Provenance: each value below was estimated by a machine-learned model emulating the named method, and none was calculated or measured. Some random noise has been added.

[surrogate HSE06] The pair binding energy (neutral charge states, negative if unbound) for one Fe atom in an interstitial position adjacent to Zn at an interstitial site in anatase TiO2 is about -0.1 eV.
Within surrogate HSE06, the pair binding energy for an interstitial Au atom with interstitial Zn as its nearest neighbour in ZrSiO4 (remark: all defects neutral) comes to 2.22 eV.
The surrogate HSE06 neutral binding energy (referenced to the two isolated neutral defects, positive if pairing is favoured) for the nearest-neighbour configuration of Zr substituting for Zn and interstitial H in zinc-blende ZnTe is 2.1 eV.
Result for the 1NN complex of one Pt atom in an interstitial position with one As atom in place of a host O atom in bixbyite Sc2O3 (remark: all defects neutral), surrogate HSE06 level, pairwise binding energy: about 4.3 eV.
The table lists the surrogate HSE06 defect binding energy (pair and separate parts all uncharged, positive means bound) for one Zn atom in an interstitial position immediately neighbouring one Li atom in an interstitial position in anatase TiO2 as 0.6 eV.
As for one Ni atom in an interstitial position adjacent to a single Cu atom replacing Ga in GaSb (remark: all defects neutral), the binding energy with surrogate HSE06 comes out at 1.2 eV.
The surrogate HSE06 neutral complex binding energy for substitutional Zr on the Mo site with one Mg atom in place of a host Mo atom as its nearest neighbour in MoS2 (P63/mmc) is 0.7 eV.
Within surrogate HSE06, the pair dissociation energy (energy needed to split the neutral pair into isolated neutral defects) for interstitial B with a single Ag interstitial as its nearest neighbour in BAs comes to 1.2 eV.
Within the surrogate HSE06 approximation, the pair binding energy for an extra Na atom between lattice sites captured by the Si vacancy in hafnon, HfSiO4 (remark: all defects neutral) takes the value 6.9 eV.
According to surrogate HSE06, the neutral-pair binding energy (positive when the pair is more stable than its separate neutral parts) for a single Ga atom replacing Mo and Ti at an interstitial site on neighbouring sites in bulk 2H-MoS2 equals 1.80 eV.
Entry for the first-neighbour pair formed by the Cl interstitial and Ta at a site normally held by Zn in zinc-blende ZnSe: surrogate HSE06 binding energy (cost of moving the two defects far apart, all species neutral) = 3.55 eV.
